a-SiO$_2$/AlO_x/a-HfO$_2$
functional: ML-r2SCAN
remark: a learned potential made the glass; this method failed a lab check; the HfO2 is largely crystalline
V$_{th}$ shift: 0.20 V

stack with a mixed oxide of gallium (75%) and vanadium (25%) between amorphous SiO$_2$ and amorphous HfO$_2$
functional: ML-r2SCAN
remark: a learned potential made the glass; this method failed a lab check; the HfO2 is largely crystalline
V$_{th}$ shift: 0.08 V

TaCrAg$_{14}$ (space group P-6m2, hexagonal)
functional: ML-r2SCAN
E$_f$: 0.1 eV/atom

BiTa$_3$(PO$_4$)$_6$ (space group R3, rhombohedral)
functional: ML-HSE06
high-frequency relative permittivity: 3.0

amorphous As66La34 oxide
functional: ML-r2SCAN
remark: a learned potential made the glass
ΔE$_f$: -2.5 eV/atom

amorphous W$_{57}$Nb$_{17}$Mo$_{14}$Ni$_{12}$
functional: ML-r2SCAN
remark: a learned potential made the glass; the modulus is about 15% above a fully relaxed glass's
tensile modulus: 185 GPa

Tm (10-10)/Lu$_2$SiO$_5$ (11-1)
functional: ML-r2SCAN+rVV10 with HSE06 band edges
remark: this method failed a lab check; 4f levels left out
n-type Schottky barrier: 1.3 eV

YTi$_7$Sb$_8$S$_{16}$ (space group R-3m, rhombohedral)
functional: ML-r2SCAN
E$_f$: -1.1 eV/atom

amorphous Ag25Ge19Se36Te20
functional: ML-r2SCAN+rVV10
remark: a learned potential made the glass
volumetric mass density: 6.0 g/cm³

AgInS$_2$ (110) on LuN (100)
functional: ML-r2SCAN+rVV10 with HSE06 band edges
E$_v$(film) - E$_v$(substrate): -0.6 eV

Ru (0001) covered by Sr (0001)
functional: ML-r2SCAN+rVV10
remark: this method failed a lab check
work of separation per unit area: 2.5 J/m^2

amorphous SiO2/HfO2 with an oxide layer of 75% Ho and 25% Ce
functional: ML-r2SCAN
remark: a learned potential made the glass; this method failed a lab check; the HfO2 is largely crystalline
V$_{th}$ shift: -0.41 V

Gd4AsP3Se12S4 (space group Cmc21)
functional: ML-r2SCAN+rVV10
hole effective mass m$_h$*: 2.1 m_e

RbCr$_3$NiPdF$_{20}$ (space group R3, rhombohedral)
functional: ML-HSE06
high-frequency relative permittivity: 2.7

C2/m Ni3Sn4(001) on Ia-3 Y2O3(110)
functional: ML-r2SCAN+rVV10 with HSE06 band edges
remark: this method failed a lab check
n-type Schottky barrier: 2.0 eV

B$_3$Au$_3$Ta$_2$Se$_8$ (space group C222, orthorhombic)
functional: ML-HSE06
estimated E$_{gap}$: 1.6 eV